compound, functional, remark, effective work function [eV]
crystalline IrNb/Al2O3 interface, ML-r2SCAN meta-GGA, a learned potential made the glass; this method failed a lab check, 4.39
"largely disordered LuTi/HfO2 interface, interfacial oxygen 4.5 nm⁻²", ML-r2SCAN meta-GGA, a learned potential made the glass; this method failed a lab check, 3.38
"In3Ru/Al2O3 interface, interfacial oxygen 2 nm⁻²", ML-r2SCAN meta-GGA, a learned potential made the glass; this method failed a lab check, 4.42
Ta3Lu/Al2O3 interface, ML-r2SCAN meta-GGA, a learned potential made the glass; this method failed a lab check, 3.52
Sb3Sr on amorphous HfO2, ML-r2SCAN meta-GGA, a learned potential made the glass; this method failed a lab check, 3.66
Mo3In/Al2O3 interface, ML-r2SCAN meta-GGA, a learned potential made the glass; this method failed a lab check, 4.08
crystalline MoTaN2 on amorphous Al2O3, ML-r2SCAN meta-GGA, a learned potential made the glass; this method failed a lab check, 4.86
IrW/HfO2 interface, ML-r2SCAN meta-GGA, a learned potential made the glass; this method failed a lab check, 4.23
PdW/Al2O3 interface, ML-r2SCAN meta-GGA, a learned potential made the glass; this method failed a lab check, 4.53
LuTa/Al2O3 interface, ML-r2SCAN meta-GGA, a learned potential made the glass; this method failed a lab check, 3.41
"CrIr/HfO2 interface, interfacial oxygen 7 nm⁻²", ML-r2SCAN meta-GGA, a learned potential made the glass; this method failed a lab check, 5.20
Zr3Sr/Al2O3 interface, ML-r2SCAN meta-GGA, a learned potential made the glass; this method failed a lab check, 3.26
Mg3W/SiO2 interface, ML-r2SCAN meta-GGA, a learned potential made the glass; this method failed a lab check, 3.35
crystalline V3HfN4 on amorphous HfO2, ML-r2SCAN meta-GGA, a learned potential made the glass; this method failed a lab check, 3.78
Bi3Y/ZrO2 interface, ML-r2SCAN meta-GGA, a learned potential made the glass; this method failed a lab check, 3.78
CoRe on amorphous Al2O3 with 7 O/nm² between them, ML-r2SCAN meta-GGA, a learned potential made the glass; this method failed a lab check, 5.58
crystalline RuW on amorphous Al2O3 with 2 O/nm² between them, ML-r2SCAN meta-GGA, a learned potential made the glass; this method failed a lab check, 4.59
Ta3Pd/HfO2 interface, ML-r2SCAN meta-GGA, a learned potential made the glass; this method failed a lab check, 3.82
largely disordered Lu3Pd/HfSiO4 interface, ML-r2SCAN meta-GGA, a learned potential made the glass; this method failed a lab check, 3.66
LaZn/HfO2 interface, ML-r2SCAN meta-GGA, a learned potential made the glass; this method failed a lab check, 3.32
crystalline Ti3HfC4 on amorphous Al2O3 with 7 O/nm² between them, ML-r2SCAN meta-GGA, a learned potential made the glass; this method failed a lab check, 4.21
crystalline ScTaC2 on amorphous ZrO2, ML-r2SCAN meta-GGA, a learned potential made the glass; this method failed a lab check, 4.36
"Ir3Ga/ZrO2 interface, interfacial oxygen 7 nm⁻²", ML-r2SCAN meta-GGA, a learned potential made the glass; this method failed a lab check, 5.38
Pt3Ba/SiO2 interface, ML-r2SCAN meta-GGA, a learned potential made the glass; this method failed a lab check, 3.14
crystalline AgNi on amorphous HfO2, ML-r2SCAN meta-GGA, a learned potential made the glass; this method failed a lab check, 4.41
crystalline HfLu/HfO2 interface, ML-r2SCAN meta-GGA, a learned potential made the glass; this method failed a lab check, 3.41
crystalline TaZr on amorphous ZrO2 with 7 O/nm² between them, ML-r2SCAN meta-GGA, a learned potential made the glass; this method failed a lab check, 3.61
NiHf/HfO2 interface, ML-r2SCAN meta-GGA, a learned potential made the glass; this method failed a lab check, 3.57
largely disordered Ca3Mo on amorphous ZrO2 with 4.5 O/nm² between them, ML-r2SCAN meta-GGA, a learned potential made the glass; this method failed a lab check, 3.48
"crystalline V3Mo/ZrO2 interface, interfacial oxygen 2 nm⁻²", ML-r2SCAN meta-GGA, a learned potential made the glass; this method failed a lab check, 3.73
"crystalline TcN/Al2O3 interface, interfacial oxygen 4.5 nm⁻²", ML-r2SCAN meta-GGA, a learned potential made the glass; this method failed a lab check, 5.50
"crystalline Cu/ZrO2 interface, interfacial oxygen 4.5 nm⁻²", ML-r2SCAN meta-GGA, a learned potential made the glass; this method failed a lab check, 5.38